# Properties predicted by machine learning for real and hypothetical materials (not first-principles results)

* monoclinic Nd4P2Se3 in C2/m, v_Se^0: ML-DFT (r2SCAN) (remark: 4f moments left out) change in net magnetic moment per vacancy 0.009 μB
* CaMn3O6 in Cmc21, neutral O vacancy: ML-DFT (r2SCAN) change in net magnetic moment per vacancy 1.554 μB
* rhombohedral In2Pb5N3 in R-3m, v_N^0: ML-DFT (r2SCAN) change in net magnetic moment per vacancy 0.002 μB
* cubic V6In7Al16 in Fm-3m, Va_Al^0: ML-DFT (r2SCAN) change in net magnetic moment per vacancy 0.005 μB